Surrogate-model predictions

When the $\mathrm{Na_{Hf}}$-$\mathrm{N_{i}}$ associate in baddeleyite-type HfO$_2$ is calculated with ML-estimated HSE06, the binding energy (positive if they attract) (Na_Hf(-1) + N_i(+3) → Na_Hf–N_i(+2)) is 2.37 eV.